Task: estimate the ML-r2SCAN result for Hf2B3 (R-3m).
Answer: K0 227 GPa